Surrogate-model predictions

Pm-3m NdZn(110) on I-4 ZnGa2S4(100)
functional: ML-estimated r2SCAN+rVV10
remark: this method failed a lab check: work of separation
work of separation W_sep: 1.5 J m-2

hexagonal NbN(10-11)/orthorhombic BaSi2O5(100) interface
functional: ML-estimated r2SCAN+rVV10
remark: this method failed a lab check: work of separation
work of separation W_sep: 1.17 J m-2

orthorhombic ScAlN2(010) [wurtzite (10-10)]/rhombohedral NaHF2(01-12) interface
functional: ML-estimated r2SCAN+rVV10
work of separation W_sep: 1.46 J m-2

β′-TaRu(110)/tetragonal Ba2ZrO4(110) interface
functional: ML-estimated r2SCAN+rVV10
remark: this method failed a lab check: work of separation
work of separation W_sep: 1.86 J m-2

pyrochlore Bi2Ir2O7(100)/tetragonal CuAu(001) interface
functional: ML-estimated r2SCAN+rVV10
work of separation W_sep: 1.95 J m-2

cubic Mo3Ga(100)/cubic LaTe(100) interface
functional: ML-estimated r2SCAN+rVV10
work of separation W_sep: 1.95 J m-2

fcc Cu(100)/monoclinic BeP2(11-1) interface
functional: ML-estimated r2SCAN+rVV10
remark: this method failed a lab check: work of separation
work of separation W_sep: 1.91 J m-2

P63/mmc ZrNi3(0001) on C2/c ZnSiO3(100)
functional: ML-estimated r2SCAN+rVV10
remark: this method failed a lab check: work of separation
work of separation W_sep: 2.4 J m-2

orthorhombic LaRh(010)/tetragonal V3B2(110) interface
functional: ML-estimated r2SCAN+rVV10
work of separation W_sep: 2.86 J m-2

kesterite Cu2ZnSnS4(001)/tetragonal LiOH(001) interface
functional: ML-estimated r2SCAN+rVV10
work of separation W_sep: 0.53 J m-2

cubic LuPd(100)/orthorhombic ScAlN2(110) [wurtzite (10-10)] interface
functional: ML-estimated r2SCAN+rVV10
remark: this method failed a lab check: work of separation
work of separation W_sep: 2.21 J m-2

Fm-3m ScN(100) on P42/mnm MgH2(100)
functional: ML-estimated r2SCAN+rVV10
work of separation W_sep: 0.8 J m-2

cubic CoSi2(111)/hexagonal Hf(10-11) interface
functional: ML-estimated r2SCAN+rVV10
work of separation W_sep: 4.1 J m-2

β-Ta2N(0001)/hexagonal Ta5N6(0001) interface
functional: ML-estimated r2SCAN+rVV10
work of separation W_sep: 3.66 J m-2

I4/mmm SrGa4(101) on C2/m TaSb2(20-1)
functional: ML-estimated r2SCAN+rVV10
work of separation W_sep: 1.39 J m-2

body-centered tetragonal In(101)/rhombohedral Bi2Te2Se(0001) interface
functional: ML-estimated r2SCAN+rVV10
remark: this method failed a lab check: work of separation
work of separation W_sep: 0.42 J m-2

cubic NbO(100)/cubic RuAl(110) interface
functional: ML-estimated r2SCAN+rVV10
work of separation W_sep: 4.53 J m-2

Pm-3m Ti3AlC(111) on Pm-3m ThRh3(111)
functional: ML-estimated r2SCAN+rVV10
work of separation W_sep: 4.85 J m-2

CuZn(110) bonded to ZnO(10−10)
functional: ML-estimated r2SCAN+rVV10
remark: this method failed a lab check: a work of adhesion's change between two substrates
work of separation W_sep: 1.4 J m-2

bcc Mo(100)/orthorhombic Ba2PdF6(100) interface
functional: ML-estimated r2SCAN+rVV10
remark: this method failed a lab check: work of separation
work of separation W_sep: 1.48 J m-2

rhombohedral Ni3S2(10-11)/cubic MgSe(100) interface
functional: ML-estimated r2SCAN+rVV10
remark: this method failed a lab check: work of separation
work of separation W_sep: 1.01 J m-2

trigonal HfTe2(0001)/hexagonal CdS(0001)A interface
functional: ML-estimated r2SCAN+rVV10
remark: this method failed a lab check: work of separation
work of separation W_sep: 0.31 J m-2

trigonal SiTe2(0001)/trigonal SnS2(0001) interface
functional: ML-estimated r2SCAN+rVV10
remark: this method failed a lab check: work of separation
work of separation W_sep: 0.3 J m-2

α2-Ti3Al(0001)/trigonal SrMg2N2(0001) interface
functional: ML-estimated r2SCAN+rVV10
remark: this method failed a lab check: work of separation
work of separation W_sep: 2 J m-2